Ga2SnTe4 (P4/n, no. 85) was studied in ML-r²SCAN+rVV10, where its predicted band gap Eg equals 0.6 eV.